Learned estimates of DFT results for real and hypothetical materials (not simulated directly)

[ML-r2SCAN with HSE06's shift] amorphous Ti85Co15 oxynitride with 27% N (remark: a learned potential made the glass; this method failed a lab check): estimated Tauc gap energy ET = 3.2 eV
[ML-r2SCAN with HSE06's shift] Ag–La–Se–S glass (11 at.% Ag, 10 at.% La, 44 at.% Se and 35 at.% S) (remark: a learned potential made the glass; this method failed a lab check): estimated Tauc gap energy ET = 1.1 eV
[ML-r2SCAN with HSE06's shift] Hf0.75Si0.16La0.09Ox glass (remark: a learned potential made the glass; this method failed a lab check): estimated Tauc gap energy ET = 5.7 eV
[ML-r2SCAN with HSE06's shift] In–Ge–Te–Se glass (14 at.% In, 48 at.% Ge, 20 at.% Te and 18 at.% Se) (remark: a learned potential made the glass; this method failed a lab check): estimated Tauc gap energy ET = 0.4 eV
[ML-r2SCAN with HSE06's shift] Ge–Si–Te–Se glass (47 at.% Ge, 5 at.% Si, 36 at.% Te and 12 at.% Se) (remark: a learned potential made the glass; this method failed a lab check): estimated Tauc gap energy ET = 0.5 eV
[ML-r2SCAN with HSE06's shift] Si-B-Zr-O-N glass (cation ratio Si:B:Zr = 72:18:10, N/(N+O) = 0.38) (remark: a learned potential made the glass; this method failed a lab check): estimated Tauc gap energy ET = 4.1 eV
[ML-r2SCAN with HSE06's shift] amorphous Al71Sc29 oxide (remark: a learned potential made the glass; this method failed a lab check): estimated Tauc gap energy ET = 5.9 eV
[ML-r2SCAN with HSE06's shift] B-Al-In-Si-O-N glass (cation ratio B:Al:In:Si = 50:28:15:7, N/(N+O) = 0.34) (remark: a learned potential made the glass; this method failed a lab check): estimated Tauc gap energy ET = 4.2 eV